Machine-learning estimates, not calculations

When the complex formed by interstitial Li and W incorporated on the Hf sublattice in baddeleyite-type hafnia is calculated with ML-estimated HSE, the binding energy of the complex for Fermi level at the host's own trapped hole's level (energy released on pairing) is -0.2 eV.